Surrogate-model predictions:

| crystal | space group | method | predicted least direct gap with spin-orbit coupling [eV] |
|---|---|---|---|
| RbNaBeBr$_4$ | No. 11 | ML-r2SCAN+rVV10 | 5.00 |